# Predictions of a model fitted to DFT for real and hypothetical materials

At the ML-r²SCAN+rVV10 level, CaCuBi (F-43m) shows an imaginary part of the interband dielectric function at 1.25 eV of 4.83.

According to ML-r2SCAN meta-GGA, ZrTaO4F (Pmn2_1) has a Fröhlich α (holes) of 4.3.